Formula	Symmetry	Method	Remark	Result
In₃Hf/a-ZrO₂ stack	-	ML-r2SCAN	a learned potential made the glass	unrelaxed work of adhesion 1.05 J/m²
monoclinic FeTeO₃	C2/c	ML-HSE06	-	estimated band gap 2.84 eV